# Neural-network predictions for possibly hypothetical materials (not calculations)

Compound; Symmetry; Functional; Valence band maximum below the vacuum level [eV]
(0001) disodium selenide surface; No. 164; ML-r2SCAN+rVV10; 3.8